monoclinic lanthanum oxyorthosilicate (010) covered by delafossite PtCoO2(0001) by ML-r2SCAN+rVV10 (remark: this method failed a lab check) => interfacial work of separation 1.78 J/m^2